# Estimates from a network trained on simulations for known or invented materials

Task: estimate the ML-r²SCAN+rVV10 result for glassy (Y2O3)0.56(Al2O3)0.44 (remark: a learned potential made the glass).
Answer: E-modulus 119 GPa

Q: What does ML-r²SCAN+rVV10 give for glassy (TiO2)0.844(Ta2O5)0.104(Sc2O3)0.052 (remark: a learned potential made the glass)?
A: The E-modulus is 118 GPa.

Q: What does ML-r2SCAN give for melt-quenched amorphous Fe73Co4B23 (at.%) (remark: a learned potential made the glass; the modulus is about 15% above a fully relaxed glass's)?
A: The E-modulus is 184 GPa.

Task: estimate the ML-r2SCAN result for melt-quenched amorphous Mg66Ca34 (at.%) (remark: a learned potential made the glass; the modulus is about 15% above a fully relaxed glass's).
Answer: E-modulus 27.0 GPa

Q: What does ML-r2SCAN give for melt-quenched amorphous Co56Hf17Cr7B20 (at.%) (remark: a learned potential made the glass; the modulus is about 15% above a fully relaxed glass's)?
A: The E-modulus is 165 GPa.

Task: estimate the ML-r²SCAN+rVV10 result for glassy (SiO2)0.83(Ta2O5)0.135(B2O3)0.035 (remark: a learned potential made the glass).
Answer: E-modulus 64 GPa

Task: estimate the ML-r²SCAN+rVV10 result for glassy Ge48Te10Se42 (at.%) (remark: a learned potential made the glass).
Answer: E-modulus 28.3 GPa

Q: What does ML-r²SCAN+rVV10 give for glassy La0.9Mg0.1O0.725N0.483 (remark: a learned potential made the glass)?
A: The E-modulus is 68 GPa.

Q: What does ML-r²SCAN+rVV10 give for amorphous Zn65Si27Y8 oxynitride with 50% N (remark: a learned potential made the glass)?
A: The E-modulus is 118 GPa.

Q: What does ML-r²SCAN+rVV10 give for glassy Si0.9Mg0.1O1.405N0.33 (remark: a learned potential made the glass)?
A: The E-modulus is 99 GPa.

Task: estimate the ML-r²SCAN+rVV10 result for amorphous Bi44Zr33Ti17Al6 oxide (remark: a learned potential made the glass).
Answer: E-modulus 81 GPa

Task: estimate the ML-r2SCAN result for melt-quenched amorphous Ga80Fe15P5 (at.%) (remark: a learned potential made the glass; the modulus is about 15% above a fully relaxed glass's).
Answer: E-modulus 80 GPa

Task: estimate the ML-r²SCAN+rVV10 result for amorphous Ga81Y19 oxide (remark: a learned potential made the glass).
Answer: E-modulus 113 GPa

Task: estimate the ML-r²SCAN+rVV10 result for glassy Si0.6B0.28Al0.12O0.79N0.673 (remark: a learned potential made the glass).
Answer: E-modulus 130 GPa

Task: estimate the ML-r²SCAN+rVV10 result for amorphous Si82Ca18 oxynitride with 28% N (remark: a learned potential made the glass).
Answer: E-modulus 102 GPa

Task: estimate the ML-r²SCAN+rVV10 result for glassy La67As8Se25 (at.%) (remark: a learned potential made the glass).
Answer: E-modulus 41.1 GPa

Q: What does ML-r²SCAN+rVV10 give for glassy Nb22Si24P14Se40 (at.%) (remark: a learned potential made the glass)?
A: The E-modulus is 41.5 GPa.

Q: What does ML-r²SCAN+rVV10 give for amorphous B46H18N24C12 at 1.741 g/cm³ (remark: a learned potential made the glass)?
A: The E-modulus is 119 GPa.

Q: What does ML-r²SCAN+rVV10 give for amorphous Si75H25 at 1.923 g/cm³ (remark: a learned potential made the glass)?
A: The E-modulus is 69 GPa.

Task: estimate the ML-r²SCAN+rVV10 result for amorphous Hf81Lu19 oxide (remark: a learned potential made the glass).
Answer: E-modulus 145 GPa

Q: What does ML-r²SCAN+rVV10 give for amorphous Si55La26B16Zr3 oxide (remark: a learned potential made the glass)?
A: The E-modulus is 64 GPa.

Q: What does ML-r²SCAN+rVV10 give for glassy (SiO2)0.63(Na2O)0.185(Al2O3)0.103(Y2O3)0.082 (remark: a learned potential made the glass)?
A: The E-modulus is 67 GPa.

Task: estimate the ML-r²SCAN+rVV10 result for amorphous Ge27S58Sb15 (remark: a learned potential made the glass).
Answer: E-modulus 20.6 GPa

Task: estimate the ML-r²SCAN+rVV10 result for amorphous In26Ge20Te54 (remark: a learned potential made the glass).
Answer: E-modulus 28.1 GPa

Q: What does ML-r²SCAN+rVV10 give for glassy (SnO2)0.701(Bi2O3)0.299 (remark: a learned potential made the glass)?
A: The E-modulus is 78 GPa.

Task: estimate the ML-r2SCAN result for melt-quenched amorphous Ca80Li14La6 (at.%) (remark: a learned potential made the glass; the modulus is about 15% above a fully relaxed glass's).
Answer: E-modulus 17.6 GPa

Q: What does ML-r²SCAN+rVV10 give for amorphous Zr71Mg29 oxynitride with 38% N (remark: a learned potential made the glass)?
A: The E-modulus is 141 GPa.

Q: What does ML-r²SCAN+rVV10 give for glassy (SnO2)0.589(ZnO)0.3(Al2O3)0.083(Ga2O3)0.028 (remark: a learned potential made the glass)?
A: The E-modulus is 125 GPa.

Task: estimate the ML-r²SCAN+rVV10 result for glassy Ge16As18Te55S11 (at.%) (remark: a learned potential made the glass).
Answer: E-modulus 19.5 GPa

Task: estimate the ML-r²SCAN+rVV10 result for glassy Ge8Sb22S70 (at.%) (remark: a learned potential made the glass).
Answer: E-modulus 17.2 GPa

Q: What does ML-r²SCAN+rVV10 give for amorphous La84Si12Cu4 oxide (remark: a learned potential made the glass)?
A: The E-modulus is 79 GPa.

Q: What does ML-r²SCAN+rVV10 give for glassy Si34Sb27Se39 (at.%) (remark: a learned potential made the glass)?
A: The E-modulus is 26.3 GPa.